# Properties predicted by machine learning

We ran ML-r²SCAN on NiTa3Ho2O12 [P1] and found that its atomisation energy per atom including spin-orbit effects is 6.90 eV per atom. We ran ML-r2SCAN+rVV10 on NbAg2RbS4 [I-42m] and found that its atomisation energy per atom including spin-orbit effects is 4.09 eV per atom. We ran ML-r2SCAN+rVV10 on ordered Rb0.5Na0.125K0.375Cl [R-3m] and found that its atomisation energy per atom including spin-orbit effects is 3.34 eV per atom. We ran ML-r²SCAN on HfTa3Mn4 [P4/mmm] and found that its atomisation energy per atom including spin-orbit effects is 5.28 eV per atom. We ran ML-r²SCAN on SrSn11Zn [C2/m] and found that its atomisation energy per atom including spin-orbit effects is 2.78 eV per atom. We ran ML-r2SCAN+rVV10 on CoPO3 [Pnma] and found that its atomisation energy per atom including spin-orbit effects is 5.16 eV per atom. When BaSiWO6 [P-31c] is calculated with ML-r²SCAN, the atomisation energy per atom including spin-orbit effects is 6.34 eV per atom. When Pt4ScSr2Si3 [P-4m2] is calculated with ML-r²SCAN, the atomisation energy per atom including spin-orbit effects is 5.26 eV per atom. When Nb4Ta2Ra7O21 [R-3m] is calculated with ML-r²SCAN, the atomisation energy per atom including spin-orbit effects is 6.41 eV per atom. We ran ML-r²SCAN on Au5Pd2 [C2/c] and found that its atomisation energy per atom including spin-orbit effects is 3.79 eV per atom. When Zn4PtRhLa2 [Amm2] is calculated with ML-r²SCAN, the atomisation energy per atom including spin-orbit effects is 3.63 eV per atom. We ran ML-r²SCAN on RhHgCsF6 [P312] and found that its atomisation energy per atom including spin-orbit effects is 3.37 eV per atom.